Predictions of a model fitted to DFT for known or invented materials (not first-principles results).

crystal & method & remark & static dielectric constant \\
\hline
amorphous Al0.67Hf0.17Si0.16O1.665 & ML-DFT (r2SCAN) & a learned potential made the glass & 9.3 \\